Machine-learning estimates for real and hypothetical materials:

ML-r2SCAN+rVV10 run on amorphous Mg53Al47 oxide (remark: a learned potential made the glass) finished: elastic modulus = 133 GPa
ML-r2SCAN+rVV10 with HSE06 band edges run on HgCd7Te8 (F-43m), Hg vacancy, in the growth that favours it most (remark: further charges may be stable) finished: defect formation energy E^f for a mid-gap Fermi level = 1.2 eV
ML-DFT (r2SCAN) run on orthorhombic Al6LaO14Sr2Y (Cmm2, No. 35) finished: hole mass = 7 m0
ML-r2SCAN with HSE06 band edges run on DyPtSb (F-43m), O on Sb's site, in the growth that favours it most (remark: further charges may be stable) finished: defect formation energy E^f for a mid-gap Fermi level = 4.1 eV
ML-r2SCAN with HSE06 band edges run on BaGe6 on Ge(110) (remark: this method failed a lab check) finished: electron injection barrier = 0.7 eV
ML-DD-RSH-CAM run on monoclinic Al3As8GaSc4 (Pm, No. 6), V_{As} defect (remark: further charges may be stable) finished: transition level ε(0/+) measured from the VBM = 1.0 eV
ML-r2SCAN on a learned potential's paths run on cubic B3O6Y (Ia-3, No. 206), migration of the O vacancy, ion charge: -2, path: the easiest finished: migration energy barrier = 0.7 eV
ML-r2SCAN+rVV10 run on monoclinic Cs2O12W3Zr (C2, No. 5) finished: electron band mass = 2.7 m0
ML-r2SCAN+rVV10 run on rhombohedral Ba3Ir2O9 (R-3c, No. 167) finished: bulk modulus B = 86 GPa
ML-r2SCAN+rVV10 run on I4/mmm In(001) on Pnna GeAsSe(001) (remark: this method failed a lab check) finished: separation work = 0.4 J/m²
ML-r2SCAN+rVV10 run on TiSi2(001) [Fddd]/Pt2Te3(0001) [R-3m] (remark: this method failed a lab check) finished: separation work = 1.1 J/m²
ML-DFT (r2SCAN) run on tetragonal IrMg2 (I4/mmm, No. 139) finished: predicted bandgap = 0.0 eV